Q: What does ML-r2SCAN+rVV10 give for Mg11H11RuN3O5 (Cm)?
A: The effective mass of a hole (m*_h) is 7.1 m₀.

Q: What does ML-r2SCAN give for C2 Cs2 Mo1 O4 S5 (Pna2₁)?
A: The effective mass of a hole (m*_h) is 16.1 m₀.

Q: What does ML-r2SCAN give for SrFePO5 (C2)?
A: The effective mass of a hole (m*_h) is 4.7 m₀.

Task: estimate the ML-r2SCAN result for Cs4CdMg3F12 (R-3m).
Answer: effective mass of a hole (m*_h) 16.2 m₀